ML-r2SCAN gives a-SiO₂/(Ac,Ga)Ox/a-HfO₂ (Ac:Ga = 50:50 in the interlayer) (remark: a learned potential made the glass; this method failed a lab check; the HfO2 is largely crystalline) a gate threshold voltage shift of -0.366 V.

ML-r2SCAN predicts that a-SiO₂/a-HfO₂ (Hg oxide layer, 3.6×10¹⁴ cations cm⁻²) (remark: a learned potential made the glass; this method failed a lab check; the HfO2 is largely crystalline) has a gate threshold voltage shift of -0.661 V.

ML-r2SCAN gives a-SiO₂/(V,Zr)Ox/a-HfO₂ (V:Zr = 50:50 in the interlayer) (remark: a learned potential made the glass; this method failed a lab check; the HfO2 is largely crystalline) a gate threshold voltage shift of -0.164 V.

ML-r2SCAN predicts that a-SiO₂/(Nd,Zr)Ox/a-HfO₂ (interlayer with Nd:Zr = 50:50 and 3.6×10¹⁴ cations cm⁻²) (remark: a learned potential made the glass; this method failed a lab check; the HfO2 is largely crystalline) has a gate threshold voltage shift of -0.350 V.

ML-r2SCAN gives amorphous SiO2/HfO2 with an oxide layer of Pt (remark: a learned potential made the glass; this method failed a lab check; the HfO2 is largely crystalline) a gate threshold voltage shift of -0.382 V.

ML-r2SCAN predicts that a-SiO₂/(Ac,V)Ox/a-HfO₂ (Ac:V = 50:50 in the interlayer) (remark: a learned potential made the glass; this method failed a lab check; the HfO2 is largely crystalline) has a gate threshold voltage shift of -0.407 V.

ML-r2SCAN predicts that a-SiO₂/(Ce,Ra)Ox/a-HfO₂ (Ce:Ra = 75:25 in the interlayer) (remark: a learned potential made the glass; this method failed a lab check; the HfO2 is largely crystalline) has a gate threshold voltage shift of -0.630 V.

ML-r2SCAN gives a-SiO₂/a-HfO₂ (Nd oxide layer, 3.6×10¹⁴ cations cm⁻²) (remark: a learned potential made the glass; this method failed a lab check; the HfO2 is largely crystalline) a gate threshold voltage shift of -0.574 V.

ML-r2SCAN gives a-SiO₂/(Al,Ga)Ox/a-HfO₂ (Al:Ga = 75:25 in the interlayer) (remark: a learned potential made the glass; this method failed a lab check; the HfO2 is largely crystalline) a gate threshold voltage shift of 0.195 V.

ML-r2SCAN predicts that an amorphous SiO₂–HfO₂ dielectric stack incorporating an interlayer of thallium oxide (remark: a learned potential made the glass; this method failed a lab check; the HfO2 is largely crystalline) has a gate threshold voltage shift of -1.157 V.

ML-r2SCAN gives amorphous SiO2/HfO2 with an oxide layer of 75% Ce and 25% Li (remark: a learned potential made the glass; this method failed a lab check; the HfO2 is largely crystalline) a gate threshold voltage shift of -0.605 V.

ML-r2SCAN predicts that a-SiO₂/(Sc,Ti)Ox/a-HfO₂ (Sc:Ti = 50:50 in the interlayer) (remark: a learned potential made the glass; this method failed a lab check; the HfO2 is largely crystalline) has a gate threshold voltage shift of -0.070 V.

ML-r2SCAN predicts that amorphous SiO2/HfO2 with an oxide layer of 75% Gd and 25% Dy (remark: a learned potential made the glass; this method failed a lab check; the HfO2 is largely crystalline) has a gate threshold voltage shift of -0.432 V.

ML-r2SCAN predicts that amorphous SiO2/HfO2 with an oxide layer of P, at 3.6×10¹⁴ cations/cm² (remark: a learned potential made the glass; this method failed a lab check; the HfO2 is largely crystalline) has a gate threshold voltage shift of -0.478 V.

ML-r2SCAN predicts that amorphous SiO2/HfO2 with an oxide layer of 75% Ba and 25% Gd (remark: a learned potential made the glass; this method failed a lab check; the HfO2 is largely crystalline) has a gate threshold voltage shift of -1.159 V.

ML-r2SCAN predicts that a-SiO₂/(Tb,Ga)Ox/a-HfO₂ (Tb:Ga = 75:25 in the interlayer) (remark: a learned potential made the glass; this method failed a lab check; the HfO2 is largely crystalline) has a gate threshold voltage shift of -0.321 V.